Estimates for ideal, clean interfaces

cubic Ni$_{3}$Ge(100)/cubic ZrC(100) stack
functional: ML-r²SCAN+rVV10
ideal work of separation (W$_{sep}$): 3.7 J m-2

cubic Na$_{2}$S(110)/tetragonal SnO$_{2}$(100) stack
functional: ML-r²SCAN+rVV10
ideal work of separation (W$_{sep}$): 1.1 J m-2

orthorhombic Ni$_{2}$Ge(001)/bcc Li(110) stack
functional: ML-r²SCAN+rVV10
ideal work of separation (W$_{sep}$): 2.4 J m-2

cubic ZrRu(100)/orthorhombic Rb$_{2}$PtS$_{2}$(001) stack
functional: ML-r²SCAN+rVV10
remark: this method failed a lab check: work of separation
ideal work of separation (W$_{sep}$): 0.7 J m-2

cubic Fe(100)/monoclinic MoO$_{2}$(10$\bar{1}$) stack
functional: ML-r²SCAN+rVV10
ideal work of separation (W$_{sep}$): 2.5 J m-2

Fm-3m Pt(111) on I4/mmm Y2BiO2(101)
functional: ML-r²SCAN+rVV10
ideal work of separation (W$_{sep}$): 2.2 J m-2

hexagonal Ti$_{2}$AlC(0001)/cubic YZn(100) stack
functional: ML-r²SCAN+rVV10
ideal work of separation (W$_{sep}$): 3.5 J m-2

orthorhombic YGe$_{3}$(001)/TaN(10$\bar{1}$0) [P$\bar{6}$m2] stack
functional: ML-r²SCAN+rVV10
ideal work of separation (W$_{sep}$): 1.4 J m-2

cubic PdCu$_{3}$(100)/orthorhombic CsPbBr$_{3}$(010) stack
functional: ML-r²SCAN+rVV10
remark: this method failed a lab check: work of separation
ideal work of separation (W$_{sep}$): 0.9 J m-2

Cmcm HfGe2(021) on Pm-3m TiRu(111)
functional: ML-r²SCAN+rVV10
ideal work of separation (W$_{sep}$): 4.3 J m-2

Tl(0001) bonded to ScB$_{2}$(10$\bar{1}$1)
functional: ML-r²SCAN+rVV10
remark: this method has passed no lab check, and failed one on pairs that react
separation work: 1.5 J m-2

D88 Ti$_{5}$Si$_{3}$(0001)/rhombohedral RbTbSe$_{2}$(0001) stack
functional: ML-r²SCAN+rVV10
remark: this method failed a lab check: work of separation
ideal work of separation (W$_{sep}$): 0.5 J m-2

tetragonal KAgO(110) on top of orthorhombic Ag2BaSnSe4(010)
functional: ML-r²SCAN+rVV10
ideal work of separation (W$_{sep}$): 0.3 J m-2

P42/nmc HfO2(100) on Fm-3m PbF2(111)
functional: ML-r²SCAN+rVV10
ideal work of separation (W$_{sep}$): 1.4 J m-2

tetragonal VNi$_{3}$(001)/cubic Ca(100) stack
functional: ML-r²SCAN+rVV10
ideal work of separation (W$_{sep}$): 2.4 J m-2

monoclinic Ta$_{6}$S(001)/monoclinic TaSb$_{2}$(001) stack
functional: ML-r²SCAN+rVV10
ideal work of separation (W$_{sep}$): 4.3 J m-2